Surrogate-model predictions

the ZrO2 (001) [P42/nmc]/TlBiS2 (01-12) [R-3m] interface was studied in ML-estimated r2SCAN+rVV10, where its work of separation W_sep equals 0.62 J m⁻². the Mo3Ga (110) [Pm-3n]/Na (100) [Im-3m] interface was studied in ML-estimated r2SCAN+rVV10, where its work of separation W_sep equals 1.62 J m⁻². the Ti3O (0001) [P-31c]/LiCl (100) [Fm-3m] interface was studied in ML-estimated r2SCAN+rVV10 (remark: this method failed a lab check: work of separation), where its work of separation W_sep equals 0.69 J m⁻². Within ML-estimated r2SCAN+rVV10, the KZnF3 (110) [Pm-3m]/BaSnO3 (110) [Pm-3m] interface is found to have a work of separation W_sep of 2.28 J m⁻². the ScRh3 (111) [Pm-3m]/TiSi2 (001) [Fddd] interface was studied in ML-estimated r2SCAN+rVV10, where its work of separation W_sep equals 4.85 J m⁻². a CuAu (101) coating on Ti-terminated Ti2SC (0001) was studied in ML-estimated r2SCAN+rVV10 (remark: this method has passed no lab check, and failed one on pairs that react), where its work of separation W_sep equals 3.91 J m⁻². Within ML-estimated r2SCAN+rVV10, the Nb2AlC (0001) [P63/mmc]/Zn (0001) [P63/mmc] interface is found to have a work of separation W_sep of 3.45 J m⁻². the Bi4Ge3O12 (110) [I-43d]/K2S (110) [Fm-3m] interface was studied in ML-estimated r2SCAN+rVV10, where its work of separation W_sep equals 1.22 J m⁻². Within ML-estimated r2SCAN+rVV10, the Mo5Si3 (100) [I4/mcm]/ScNbO4 (010) [P2/c] interface (remark: this method failed a lab check: work of separation) is found to have a work of separation W_sep of 1.34 J m⁻². Within ML-estimated r2SCAN+rVV10, the TaIrTe4 (001) [Pmn21]/Cs2PbCl6 (111) [Fm-3m] interface (remark: this method failed a lab check: work of separation) is found to have a work of separation W_sep of 0.26 J m⁻². the CuBr (111)A [F-43m]/Al2O3 (0001) [R-3c] interface was studied in ML-estimated r2SCAN+rVV10, where its work of separation W_sep equals 0.77 J m⁻². Within ML-estimated r2SCAN+rVV10, the MnPd (110) [P4/mmm]/Mo2C (010) [Pbcn] interface is found to have a work of separation W_sep of 3.51 J m⁻².